# Surrogate-model predictions for materials that may not exist (not simulated directly)

Calculations on a Ti5Si3 contact on GaN(0001) with ML-r2SCAN with HSE06 band edges (remark: this method failed a lab check) yield an electron barrier height of 0.2 eV.

With ML-r2SCAN with HSE06 band edges, we obtain for a ScIr2 contact on Si(111) (remark: this method failed a lab check) an electron barrier height of 0.5 eV.

Calculations on a Ta2Si contact on c-BN(110) with ML-r2SCAN with HSE06 band edges (remark: this method failed a lab check) yield an electron barrier height of 3.1 eV.

With ML-r2SCAN with HSE06 band edges, we obtain for a RuAl contact on α-Ga2O3(11-20) (remark: this method failed a lab check) an electron barrier height of 0.3 eV.

Calculations on an IrTe2 contact on Si(111), with Y segregation with ML-r2SCAN with HSE06 band edges (remark: this method failed a lab check) yield an electron barrier height of 0.4 eV.

Calculations on a ScZn contact on β-Ga2O3(001) with ML-r2SCAN with HSE06 band edges (remark: this method failed a lab check) yield an electron barrier height of -0.1 eV.

Calculations on a ZrIr3 contact on Si(110) with ML-r2SCAN with HSE06 band edges (remark: this method failed a lab check) yield an electron barrier height of 0.5 eV.

Calculations on an Y5Sn3 contact on diamond(100) with ML-r2SCAN with HSE06 band edges (remark: this method failed a lab check) yield an electron barrier height of 4.2 eV.

With ML-r2SCAN with HSE06 band edges, we obtain for a Ti4P3 contact on β-Ga2O3(010) (remark: this method failed a lab check) an electron barrier height of 0.2 eV.

With ML-r2SCAN with HSE06 band edges, we obtain for HfMo2 on Si(111), with segregated B (remark: this method failed a lab check) an electron barrier height of 0.4 eV.

With ML-r2SCAN with HSE06 band edges, we obtain for a CuSe2 contact on Si(100), with N segregation (remark: this method failed a lab check) an electron barrier height of 0.3 eV.

Calculations on a NbCr2 contact on H-terminated diamond(111) with ML-r2SCAN with HSE06 band edges (remark: this method failed a lab check) yield an electron barrier height of 4.1 eV.

Calculations on Ta2C on Ga2AsP(001) with ML-r2SCAN with HSE06 band edges (remark: this method failed a lab check) yield an electron barrier height of 0.8 eV.

With ML-r2SCAN with HSE06 band edges, we obtain for a Ti3Ga contact on Ge(100) (remark: this method failed a lab check) an electron barrier height of 0.5 eV.

Calculations on Nb3Au2 on SiGe(110) with ML-r2SCAN with HSE06 band edges (remark: this method failed a lab check) yield an electron barrier height of 0.6 eV.

Calculations on an YIr2 contact on ZnO(0001) with ML-r2SCAN with HSE06 band edges (remark: this method failed a lab check) yield an electron barrier height of -0.4 eV.

Calculations on a Ni4B3 contact on CdSe(000-1) with ML-r2SCAN with HSE06 band edges (remark: this method failed a lab check) yield an electron barrier height of 0.1 eV.

Calculations on an AuAl2 contact on CdS(0001) with ML-r2SCAN with HSE06 band edges (remark: this method failed a lab check) yield an electron barrier height of -0.1 eV.

With ML-r2SCAN with HSE06 band edges, we obtain for a MoPt2Si3 contact on Si(100) (remark: this method failed a lab check) an electron barrier height of 0.7 eV.

With ML-r2SCAN with HSE06 band edges, we obtain for Ti3Pt on SiGe(001) (remark: this method failed a lab check) an electron barrier height of 0.5 eV.

With ML-r2SCAN with HSE06 band edges, we obtain for a La4Rh3 contact on N-terminated diamond(100) (remark: this method failed a lab check) an electron barrier height of 3.5 eV.

Calculations on a La3Sn7 contact on InAs(100) with ML-r2SCAN with HSE06 band edges (remark: this method failed a lab check) yield an electron barrier height of -0.7 eV.

With ML-r2SCAN with HSE06 band edges, we obtain for a Pd3B contact on BeTe(110) (remark: this method failed a lab check) an electron barrier height of 1.7 eV.

With ML-r2SCAN with HSE06 band edges, we obtain for a ScGa2 contact on Si(111) (remark: this method failed a lab check) an electron barrier height of 0.2 eV.